Rough figures, taken from calculations and perturbed at random

crystal	space group	system	theory	remark	result
alpha-alumina	-	C_Al-Si_Al	approximate HSE06	-	ε(+2/+1) − E_v 4.5 eV
monoclinic gallium oxide	-	N_O-v_Ga	approximate HSE06	N_O–v_Ga can rearrange into a lower defect; v_Ga(+1) can rearrange into a lower defect; the host may rearrange around v_Ga(+1); v_Ga can rearrange into a lower defect	E_b (positive = bound) for N_O⁺³ + v_Ga⁺¹ ⇌ (N_O–v_Ga)⁺⁴ 6.57 eV
hexagonal boron nitride	-	O_N-O_N	approximate HSE06	-	E_c − ε(0/-1) 0.5 eV
zirconia	P42/nmc, tetragonal	Cl_i migration, tetragonal, -1 charge state	approximate HSE06	The r2SCAN search in the smaller supercell gave a path whose top lies 0.7 eV above this path's highest saddle in that same cell; With this defect the whole of the smaller supercell can distort from the tetragonal structure, and fall in r2SCAN by 1.8 eV; The lowest form's or the saddle's largest moves, in the smaller cell and then in HSE06, add up to over 0.8 Å, so HSE06's value is less sure	migration energy for two-dimensional diffusion in the (0 0 1) plane 1.02 eV
HfO2	Pca21	Ni migration by the interstitial mechanism, polar orthorhombic, charge 0	approximate r²SCAN	-	E_mig along [0 0 1] 1.04 eV
Cu2O	Pn-3m	Cl on O's site next to N on O's site	approximate HSE06	Cl_O–N_O can rearrange into a lower defect	ε(+1/0) − E_v 0.49 eV
wurtzite gallium nitride	P63mc, hexagonal	In_Ga-P_N	approximate HSE06	-	E_b (positive = bound) for In_Ga⁰ + P_N⁰ ⇌ (In_Ga–P_N)⁰ -0.12 eV
bixbyite scandium oxide	-	N_O-Si_Sc	approximate HSE06	-	E_b (positive = bound) for N_O⁻¹ + Si_Sc⁻¹ ⇌ (N_O–Si_Sc)⁻² 0.28 eV
diamond-cubic Ge	Fd-3m	S on Ge's site	approximate HSE06	-	ε(+2/+1) − E_v 0.3 eV
MgO	Fm-3m	B on Mg's site next to N on O's site	approximate HSE06	-	E_b (positive = bound) for B_Mg⁻¹ + N_O⁻¹ ⇌ (B_Mg–N_O)⁻² 1.81 eV
lanthanum aluminate	R-3c, rhombohedral	F_i migration, rhombohedral, -1 charge state	approximate r²SCAN	-	E_m (3D) 0.52 eV
alpha-quartz silica	-	C_O-K_i	approximate HSE06	-	ε(0/-1) − E_v 4.62 eV